To the reader: each result here is what a machine-learned model estimates the named functional would give, not a calculation or measurement. Some random noise has been added.

In this work, the solute segregation energy (energy with the dopant at its preferred interface site less that with it in the semiconductor) for an extra Cu atom between lattice sites at the Si (110) face beneath a layer of FeB$_4$ (relaxed from COD 1512396) (remark: an idealized interface) at the ML-r2SCAN level is about -1.4 eV.
Entry for an interface between NbB$_2$ (AlB2 type) and Si (110) containing vanadium at an interstitial site (remark: an idealized interface): ML-r2SCAN dopant segregation energy = -1.6 eV.
The interface segregation energy (lowest-energy interface site minus semiconductor bulk site) for one Al atom in an interstitial position located at the Si (110)/YC$_2$ boundary (remark: an idealized interface), according to ML-r2SCAN, is -2.53 eV.
For reference, the ML-r2SCAN segregation energy (minimum dopant energy over interface sites minus its energy within the semiconductor) for a single As atom replacing Si at the boundary between SiGe (110) and a film of TaSi$_2$ (remark: an idealized interface) is about -1.03 eV.
We report the ML-r2SCAN interface segregation energy for the a-Y$_2$Zr$_2$O$_7$/Si$_3$Ge (001) heterointerface hosting an interstitial Ta atom (remark: an idealized interface; a learned potential made the glass) as 0.0 eV.
